Machine-learning estimates, not calculations

Crystal	Symmetry	System	Theory	Result
SiC	-	Mg on the C site paired with a C vacancy [-2], 3C	estimated r2SCAN	migration barrier 4.75 eV
ZnSe	F-43m	Au atom at an interstitial site [-1], zinc-blende	surrogate HSE06	migration energy 0.79 eV
Ni	Fm-3m	Li_Ni–V_Ni pair, fcc	surrogate r2SCAN	activation energy for migration 1.08 eV
NiSi2	Fm-3m	Ru_Si–V_Si pair, fluorite-type	ML-predicted r2SCAN	migration barrier 2.17 eV
CdTe	-	Si on interstitial sites, q = +4, zinc-blende	ML-predicted HSE06	migration barrier 1.48 eV
ZrO2	P21/c	Nb atom at an interstitial site in the +2 charge state, monoclinic	estimated r2SCAN	migration barrier 2.57 eV
orthorhombic Si2N2O	-	+1 state of diffusing Sc interstitials	ML-r2SCAN	migration energy 0.83 eV
BAs	-	Re in interstitial configuration in charge state +3, zinc-blende	ML-predicted r2SCAN	migration enthalpy 2.57 eV
quartz-type GeO2	-	N_i^+1	surrogate r2SCAN	migration barrier 1.38 eV
InP	-	interstitial Mo, q = +2, zinc-blende	surrogate r2SCAN	migration barrier 1.12 eV
Y2O3	-	S on the O site paired with a O vacancy with charge +2, bixbyite	estimated HSE06	migration barrier 1.84 eV
SnO	P4/nmm	interstitial Pt atom [0], tetragonal	ML-estimated r2SCAN	migration barrier 0.97 eV
TiO2	I41/amd	interstitial platinum diffusion, anatase, charge 0	ML-r2SCAN	rate-limiting migration barrier 1.27 eV
SiO2	P3221	diffusing N interstitials in the +3 charge state, α-quartz	ML-r2SCAN	activation energy for migration 1.44 eV
CaF2	-	Zr_Ca bound to a nearest-neighbour Ca vacancy carrying total charge -2, fluorite-type	estimated r2SCAN	migration barrier 2.59 eV
lanthanum sesquioxide (La₂O₃)	#164	diffusion of interstitial vanadium, hexagonal, q=+3	ML-DFT (r2SCAN)	migration barrier 1.57 eV
Ga2O3	C2/m	W on interstitial sites, q = +2, β-phase	ML-predicted r2SCAN	migration energy 1.14 eV
ZnS	F-43m	Nb migration by the vacancy mechanism, zinc-blende, on Zn's site, paired with a vacancy of Zn, charge +1	ML-HSE06	energy barrier for diffusion (excluding formation) 1.8 eV
rock-salt ZrN	-	vacancy-assisted Cd on Zr sites (with V_Zr)	ML-r2SCAN	long-range migration barrier 3.23 eV
Al2O3	C2/m	Fe_Al + V_Al complex in the -2 charge state, θ-phase	ML-predicted r2SCAN	migration barrier 2.82 eV
MgO	-	Cl_O with a neighbouring V_O in the +1 charge state, rock-salt	ML-HSE06	long-range migration barrier 4.82 eV
hcp Ru	-	P_Ru with a neighbouring V_Ru	ML-predicted r2SCAN	migration enthalpy 1.68 eV
ZnO	-	diffusing Ni interstitials in the 0 charge state, wurtzite	estimated r2SCAN	long-range migration barrier 0.77 eV
SiGe	-	Ta_i in charge state -1, ordered zinc-blende	ML-HSE06	migration barrier 2.09 eV
HfO2	P21/c	N in interstitial configuration with charge -1, monoclinic	ML-predicted HSE06	migration energy 2.04 eV
WSe2	P63/mmc	diffusing Cd interstitials, q = +2, bulk 2H	ML-predicted r2SCAN	diffusion barrier 0.89 eV
wurtzite BeO	-	As in interstitial configuration in charge state -1	ML-predicted HSE06	migration barrier 1.02 eV
HfSiO4	I41/amd	interstitial Co atoms [+2], zircon-type	estimated r2SCAN	migration enthalpy 0.62 eV
BN	-	interstitial Co [-1], hexagonal	surrogate r2SCAN	long-range migration barrier 0.23 eV
GaP	F-43m	+2 state of interstitial Ge atoms, zinc-blende	ML-r2SCAN	rate-limiting migration barrier 1.36 eV
wurtzite AlN	-	interstitially diffusing Ag in charge state 0	estimated r2SCAN	hopping barrier for long-range diffusion 0.72 eV
YOF	R-3m	Sr migration by the vacancy mechanism, rhombohedral, on Y's site, paired with a vacancy of Y, charge -4	ML-predicted r2SCAN	energy barrier for diffusion (excluding formation) 2.94 eV